ML-r2SCAN meta-GGA predicts that Y4Sc5Co4Si6Ge2 (Pm-3m, cubic) has a ⟨ε_2^inter⟩ (800–2500 nm) of 26.1.